Estimates, from a fitted model

Columns: ML-estimated band gap [eV]; ML-estimated bulk modulus [GPa]; ML-estimated Hill shear modulus [GPa]
Pr<sub>3</sub>C<sub>2</sub>S<sub>8</sub>Br: 2.81 44.7 20.2
Cs<sub>3</sub>AsW<sub>3</sub>O<sub>13</sub>: 3.47 51 24.8
CuAlSe<sub>1.9</sub>: 2.66 75 28.7
Rb2SnIBr5: 2.20 12.2 6.1
Ca<sub>2</sub>NiMoO<sub>6</sub>: 1.96 148 71
TlHgSeS<sub>3</sub>: 1.91 25.8 12.7
YPTe<sub>2</sub>S<sub>2</sub>: 1.65 29.7 15.2
CdHgS<sub>2</sub> (space group Pmc2<sub>1</sub>): 1.51 58 16.9
Lu0.06Dy0.94VO4: 3.71 133 53
NaPr<sub>0.15</sub>Sc<sub>0.85</sub>S<sub>2</sub> (space group R-3m): 3.06 55 35.2
Er<sub>0.6</sub>ZnBi<sub>1.4</sub>B<sub>2</sub>O<sub>7</sub> (space group Pba2): 3.41 108 47.1
AgHf2(PO4)3: 5.72 112 45.1
Cu<sub>0.5</sub>Ge<sub>0.85</sub>Si<sub>0.15</sub>Pb<sub>1.75</sub>S<sub>4</sub>: 1.63 39.5 18.8
HfS<sub>0.88</sub>Se<sub>1.12</sub>: 1.49 37.3 25.6
BaNb<sub>0.6</sub>Ta<sub>0.4</sub>O<sub>2</sub>N: 1.75 156 99
KDy<sub>2</sub>CuSe<sub>4</sub>: 1.66 50 25.8
Na<sub>6</sub>Sr<sub>3</sub>La<sub>4</sub>Ge<sub>3</sub>S<sub>18</sub>: 3.16 39.4 21.3
KPr0.8Ga0.2Te4: 0.92 27.5 14.9
YGeBO<sub>5</sub>: 5.81 157 77
DyBSe3: 1.97 55 24.3
Ca<sub>0.1</sub>Eu<sub>0.9</sub>Zn<sub>2</sub>P<sub>2</sub>: 1.26 64 43.1
trimercury dinitride: 0.90 59 19.0
Na<sub>4</sub>Ce<sub>2</sub>Si<sub>5</sub>O<sub>15</sub>: 3.76 80 40.1
Ge<sub>0.5</sub>Si<sub>0.5</sub>N<sub>2</sub>: 4.48 246 189